Estimates, from a fitted model

Columns: ML-estimated E_g [eV]; ML-estimated heat conductivity [W/(m K)]
BaSb$_{2}$O$_{4}$: 3.32, 1.75
Ba$_{0.97}$Cd$_{0.03}$S: 3.73, 3.19
Tl6Te0.3Se0.7I4: 1.76, 0.274
tetragonal TeMo$_{2}$O$_{6}$ (No. 136): 1.91, 2.85
SrH$_{4}$Br$_{2}$O$_{2}$: 6.02, 1.21
Nd$_{2}$MgSe$_{2}$O$_{2}$: 3.02, 3.23
tetragonal BeCu$_{0.6}$Tl$_{1.4}$GeTe$_{4}$ (No. 82): 0.70, 0.76
orthorhombic NiRbAsO$_{4}$ (No. 62): 3.75, 2.56
P4/nmm BiOBr0.83I0.17: 2.14, 0.86
Fe$_{3}$Li$_{2}$Te$_{4}$: 0.54, 2.26
LaAl3B4O12: 7.28, 6.6
ZrNaO$_{3}$: 4.71, 4.54
SrPb0.1Tc0.9O3: 1.21, 3.77
Zr0.53Ni0.47S3: 1.36, 3.71
LaSI: 3.53, 1.03
EuI$_{3}$O$_{8}$: 2.88, 1.86